Neural-network predictions for possibly hypothetical materials (not calculations):

Formula & Symmetry & Case & Theory & Result \\
\hline
Hf2Zr5Zn5N11 & R-3m, no. 166 & - & ML-PBEsol & E_f -1.2 eV/atom \\
K2NaSbAs2 & Ibam, no. 72 & - & ML-HSE06 & predicted electronic band gap 1.2 eV \\
Al & P63/mmc, no. 194 & dilute-limit Y incorporation & ML-r2SCAN & E_sol relative to the pure solute element -0.7 eV \\
CsScO2 & C2, no. 5 & - & ML-r²SCAN and r²SCAN+rVV10 & high-frequency relative permittivity 3.2 \\